These calculated values have been blurred a little, so none is exact

monoclinic HfO2 (P21/c), La on Hf's site next to interstitial H
functional: approximate HSE06
remark: the host may rearrange around La_Hf–H_i(+2)
transition level above valence band (+2/+1): 0.01 eV

4H-SiC (P6₃mc), Si_C-As_Si complex
functional: approximate HSE06
remark: As_Si–Si_C can rearrange into a lower defect
binding energy (positive if they attract) (Fermi level at the conduction band's bottom): 0.66 eV

beta-Ga2O3 (C2/m), Ca on Ga's site next to a vacancy of Ga
functional: approximate HSE06
remark: Ca_Ga–v_Ga(+3) can rearrange into a lower defect; the host may rearrange around Ca_Ga–v_Ga(+3); Ca_Ga–v_Ga can rearrange into a lower defect; v_Ga(+2) can rearrange into a lower defect; the host may rearrange around v_Ga(+2); v_Ga can rearrange into a lower defect
binding energy (positive if they attract) (Ca_Ga(+1) + v_Ga(+2) → Ca_Ga–v_Ga(+3)): 1 eV